Values estimated by a neural network for known or invented materials (not first-principles results).

At the ML-r²SCAN level, PrZn₃Pt₇Rh₄Au₁₀ (P1̄, no. 2) shows a plasma frequency of 3.1 eV.

At the ML-r²SCAN level, CaMg₄Zn₂ (R3̄m, no. 166) shows a plasma frequency of 5.3 eV.

At the ML-r²SCAN level, RuCuAl₂ (Cmme, no. 67) shows a plasma frequency of 3.3 eV.

According to ML-r²SCAN+U, BaCu₃Pd₄O₁₂ (Im3̄, no. 204) has a plasma frequency of 1.6 eV.

According to ML-r²SCAN, Mg2Ni2Y (Immm) has a plasma frequency of 4.7 eV.

At the ML-r²SCAN level, CaCu₄Ga₅ (P4/mmm, no. 123) shows a plasma frequency of 6.6 eV.

According to ML-r²SCAN, from the Fermi surface, NbMg2Pd (Cmcm) has a mean plasma frequency of 3.5 eV.

At the ML-r²SCAN level, Ti₅B₂As₂ (Cmce, no. 64) shows a plasma frequency of 2.1 eV.

According to ML-r²SCAN, LaOs4B4 (P42/n) has a plasma frequency of 2.0 eV.

At the ML-r²SCAN level, NiCAs (Pmn2₁, no. 31) shows a plasma frequency of 4.2 eV.

At the ML-r²SCAN level, Tm₄ReSb (P2₁/m, no. 11) shows a plasma frequency of 1.7 eV.

According to ML-r²SCAN+rVV10, Sr₃Y₂Al₄Bi₈ (Immm, no. 71) has a plasma frequency of 2.6 eV.

According to ML-r²SCAN, Hf₇Al₇VGaB₁₆ (I4̄m2, no. 119) has a plasma frequency of 3.0 eV.

At the ML-r²SCAN level, Mg₂Zn₃Ga₂₈Ag₁₇ (R3m, no. 160) shows a plasma frequency of 4.7 eV.

At the ML-r²SCAN level, CaPt₄Ga₂Al (R3̄m, no. 166) shows a plasma frequency of 5.5 eV.

At the ML-r²SCAN, from the Fermi surface level, Mg₃Ga₃Ag₁₈Mo₂Au₃ (C2, no. 5) shows a mean plasma frequency of 3.7 eV.